Estimates, from a fitted model

Columns: ML-estimated band gap [eV]; ML-estimated linear thermal expansivity [10⁻⁶/K]
sodium niobium tantalum oxide (NaNb$_{0.26}$Ta$_{0.74}$O$_{3}$) is 3.68 9.9
indium gallium phosphide (In$_{0.15}$Ga$_{0.85}$P) is 2.24 5.1
ordered SnTe$_{0.8}$Se$_{0.2}$ is 0.21 19.4
IrCO3 is 2.58 8.5
sodium rubidium bismuth sulfide (Na$_{2}$Rb$_{3}$Bi$_{5}$S$_{10}$) is 1.11 21.1
MgLi$_{2}$GeS$_{4}$ is 3.43 9.6
Ti$_{0.939}$P$_{0.089}$O$_{1.8734}$S$_{0.0986}$ is 2.34 8.5
Sm3.19Al0.81S6 is 2.61 12.1
FeBrCl$_{6}$ is 1.98 31.6
strontium magnesium vanadium oxide (Sr$_{0.6}$Mg$_{2.4}$V$_{2}$O$_{8}$) is 3.27 9.5
OGe1.95Si0.05N3 is 3.74 5.0
Ag$_{1.2}$Cu$_{0.8}$MoI$_{4}$O$_{14}$ is 2.57 19.7
SrGeGa2Se6 is 2.31 11.3
Bi2Te2.99Se0.01 is 0.17 14.8
rubidium potassium gallium oxide (Rb$_{0.7}$K$_{0.3}$GaO$_{2}$) is 4.66 15.1
copper iodide (CuI$_{2}$) is 1.48 23.0
Na1.92H0.08CaV4O12 is 2.91 12.2
NaTlTe2 is 0.71 26.8
Ga4C4Si is 2.01 8.3
BeHgTl$_{6}$Si$_{3}$S$_{11}$ is 2.32 17.7
CaBeGeSe$_{4}$ is 2.33 12.9
Al0.45Cd0.44As0.56Te0.55 is 1.73 7.0
cadmium mercury sulfide (Cd$_{0.15}$Hg$_{0.85}$S) is 1.30 7.0
FeBrCl is 3.57 21.1